Crystal; Symmetry; Theory; Work function Φ [eV]
hexagonal NiAu2Pb6(10-10) surface; P-62m, #189; ML-r²SCAN; 3.9